| compound | symmetry | case | method | result |
|---|---|---|---|---|
| tetragonal MgHgCd₂S₄ | I4̄2m | 300 K | ML-r²SCAN+rVV10 | isotopically pure lattice thermal conductivity 2.05 W/(m K) |
| CdSeO4·H2O | P21/c | at 300 K | ML-r2SCAN | isotopically pure lattice thermal conductivity 1.55 W/(m K) |
| orthorhombic MgSc₂S₄ | Cmmm | 300 K | ML-r²SCAN+rVV10 | isotopically pure lattice thermal conductivity 8.4 W/(m K) |
| LiNdP4O8 | Pnma | at 300 K | ML-r2SCAN | isotopically pure lattice thermal conductivity 2.67 W/(m K) |
| trigonal Ba₂CuAs | P3̄1c | temperature: 300 | ML-r²SCAN+rVV10 | mean lattice thermal conductivity with one isotope of each element at 300 K by the Boltzmann equation in r2SCAN 1.31 W/(m K) |
| BaDy2NiO5 | Immm | at 300 K | ML-r²SCAN+U | isotopically pure lattice thermal conductivity 3.4 W/(m K) |
| BeGeO3 | C2/c | at 300 K | ML-r²SCAN+U | isotopically pure lattice thermal conductivity 18.5 W/(m K) |
| Bi2SnS4 | R-3m | at 300 K | ML-r²SCAN+rVV10 | isotopically pure lattice thermal conductivity 1.66 W/(m K) |
| tetragonal Li₂NiTiTe₄ | I4̄2m | - | ML-r2SCAN | mean lattice thermal conductivity with one isotope of each element at 300 K by the Boltzmann equation in r2SCAN 2.43 W/(m K) |
| trigonal GaSiSe | P3̄m1 | temperature: 300 | ML-r²SCAN+D4 | mean lattice thermal conductivity with one isotope of each element at 300 K by the Boltzmann equation in r2SCAN 27.9 W/(m K) |
| triclinic Sr₂MnGaS₅ | P1 | 300 K | ML-r2SCAN | isotopically pure lattice thermal conductivity 1.43 W/(m K) |
| Sc2ZrO5 | C2/m | at 300 K | ML-r2SCAN | isotopically pure lattice thermal conductivity 4.5 W/(m K) |
| In2Bi4Te4PbSe4 | P1 | temperature: 300 | ML-r²SCAN+rVV10 | mean lattice thermal conductivity with one isotope of each element at 300 K by the Boltzmann equation in r2SCAN 0.68 W/(m K) |
| monoclinic Ba₂GaSiN | P2₁/m | 300 K | ML-r²SCAN+rVV10 | isotopically pure lattice thermal conductivity 3.3 W/(m K) |
| Mg3Ti2Zn3O10 | Cmcm | at 300 K | ML-r2SCAN | isotopically pure lattice thermal conductivity 6.6 W/(m K) |
| rhombohedral CdGa₄As₄Te | R3m | 300 K | ML-r2SCAN | isotopically pure lattice thermal conductivity 9.0 W/(m K) |
| Al2SnO4 | Cm | at 300 K | ML-r2SCAN | isotopically pure lattice thermal conductivity 5.2 W/(m K) |
| monoclinic Ba₂La₂O₅ | P2₁/c | - | ML-r2SCAN | mean lattice thermal conductivity with one isotope of each element at 300 K by the Boltzmann equation in r2SCAN 1.39 W/(m K) |
| rhombohedral Na₂ZrTeO₆ | R3̄ | - | ML-r2SCAN | mean lattice thermal conductivity with one isotope of each element at 300 K by the Boltzmann equation in r2SCAN 5.5 W/(m K) |
| pyrochlore Tm₂Sn₂O₇ | - | 300 K | ML-r2SCAN | isotopically pure lattice thermal conductivity 2.70 W/(m K) |
| tetragonal BiCrWO₆ | P4₂nm | 300 K | ML-r²SCAN+U | isotopically pure lattice thermal conductivity 3.4 W/(m K) |
| Cs2BaP4O12 | P21 | at 300 K | ML-r2SCAN | isotopically pure lattice thermal conductivity 0.66 W/(m K) |
| orthorhombic Sr₂CaZnO₄ | Pbam | 300 K | ML-r2SCAN | isotopically pure lattice thermal conductivity 4.3 W/(m K) |
| triclinic Hf₃CeO₈ | P1̄ | - | ML-r2SCAN | mean lattice thermal conductivity with one isotope of each element at 300 K by the Boltzmann equation in r2SCAN 4.2 W/(m K) |